Approximate values from a learned model (not simulated directly)

When a substitutional S impurity at the O site in orthorhombic aluminium oxide (Al2O3) in No. 60 (growth conditions giving the lowest defect formation energy) is calculated with ML-r2SCAN with HSE06 band edges (remark: further charges may be stable), the charge-state +2 formation energy (EF at the VB maximum) is 0.24 eV.